# Values estimated by a neural network for possibly hypothetical materials (not first-principles results)

ML-r²SCAN+rVV10 with HSE06 band edges predicts that Ta(110) on Mg-ended KMgF3(001) (cubic perovskite structure) has an Ec − EF at the interface of 3.54 eV.

ML-r²SCAN+rVV10 gives Ru(0001) on Zr-ended ZrB2(0001) (aluminium diboride structure) (remark: this method failed a lab check) a work of separation of 5.42 J/m².